Machine-learning estimates, not calculations

compound	theory	remark	result
P6222 NbSi2(10-10) on P63/mmc WS2(0001)	ML-predicted r2SCAN+rVV10	this method failed a lab check: work of separation	work of separation (WoS) 0.93 J/m^2
YbIn(110) (Pm-3m)/PdCu3(100) (Pm-3m) interface	ML-predicted r2SCAN+rVV10	-	work of separation (WoS) 3.06 J/m^2
MgAg(111) (Pm-3m)/Co2FeAl(110) (Fm-3m) interface	ML-predicted r2SCAN+rVV10	-	work of separation (WoS) 2.58 J/m^2
MnPt(110) (P4/mmm)/Be(0001) (P63/mmc) interface	ML-predicted r2SCAN+rVV10	-	work of separation (WoS) 3.76 J/m^2
I4/m Ti5Se4(100) on Fm-3m PbSe(110)	ML-predicted r2SCAN+rVV10	this method failed a lab check: work of separation	work of separation (WoS) 0.44 J/m^2
Cu3Au(111) (Pm-3m)/Cr3C(010) (Pnma) interface	ML-predicted r2SCAN+rVV10	-	work of separation (WoS) 4.27 J/m^2
Sm2O2Te(103) (I4/mmm)/LiAlSi(110) (F-43m) interface	ML-predicted r2SCAN+rVV10	-	work of separation (WoS) 1.05 J/m^2
film of Sb(0001) on CaSnO3(001)	ML-predicted r2SCAN+rVV10	this method failed a lab check: a work of adhesion's change between two substrates	interfacial cleavage energy 0.44 J/m^2
film of Au(001) on BaWO4(101)	ML-predicted r2SCAN+rVV10	this method failed a lab check: a work of adhesion's change between two substrates	interfacial cleavage energy 0.5 J/m^2
MoSi2(001) (I4/mmm)/CaGa2As2(10-14) (R-3m) interface	ML-predicted r2SCAN+rVV10	this method failed a lab check: work of separation	work of separation (WoS) 1.26 J/m^2
Fm-3m ThP(100) on Pm-3m AuZn(100)	ML-predicted r2SCAN+rVV10	-	work of separation (WoS) 1.83 J/m^2
film of Pt3Sn(111) on C49-type TiSi2(010)	ML-predicted r2SCAN+rVV10	this method has passed no lab check, and failed one on pairs that react	interfacial cleavage energy 3.43 J/m^2